Wherever a method is named below, the value is a machine-learned estimate of what it would give, not a calculation or measurement. Some random noise has been added.

In ML-HSE06, the binding energy (separated minus paired, all defects neutral) associated with O at an interstitial site as a nearest neighbour of an extra Zr atom between lattice sites in WS2 (P63/mmc) is 1.5 eV.
ML-HSE06 puts the cluster binding energy (isolated neutral vacancy and dopants minus the neutral cluster) for the vacancy-dopant cluster GaZnV in germanium at 1.49 eV.
Entry for a vacancy decorated with two Ga and one Te on adjacent substitutional sites in Si: ML-HSE06 total binding energy (fully separated minus clustered, neutral charge states throughout) = about 5.4 eV.
Method: ML-r2SCAN; property: work of separation (relaxed, with the impurity staying on whichever surface gives the lower energy); structure: an overlayer of Cr(110) on LaScO3(100) (orthorhombic perovskite structure) with 12.0 H atoms per square nanometre at the buried interface (remark: not checked against measurements); value: about 0.98 J/m².
Our ML-r2SCAN+rVV10 estimate of the relaxed adhesion energy (work per area to split the interface, minimized over which surface keeps the impurity) for the Ru(0001)/Pd-ended PdCoO2(0001) (delafossite structure) boundary decorated with 10.4 atoms/nm² of S (remark: this method has passed no lab check, and failed one on pairs that react) is 3.1 J/m².
Q: What is the ML-HSE06 neutral-pair binding energy for a single Mn interstitial directly beside Na on a host lattice site in Si? A: 2.7 eV.
Note on an extra F atom between lattice sites at the junction of AuAl2 and Si(001) (remark: an idealized interface): segregation energy per atom (most stable interface position minus a position inside the semiconductor) with ML-r2SCAN is about -1.7 eV.
Result for the F_O substitutional defect next to one Cl atom in an interstitial position in ZnO (P63mc), ML-HSE06 level, pair binding energy (neutral charge states, negative if unbound): 3.28 eV.
